orthorhombic Al5Ir6Y [#65]
functional: ML-DFT (r2SCAN)
ε2^inter(3 eV): 12

cubic Ag3B [#221]
functional: ML-DFT (r2SCAN)
ε2^inter(3 eV): 5.5

Ba4In3 [I-43d]
functional: ML-r2SCAN+rVV10
ε2^inter(3 eV): 5.8

orthorhombic HMn2Rh2 [#64]
functional: ML-DFT (r2SCAN)
ε2^inter(3 eV): 17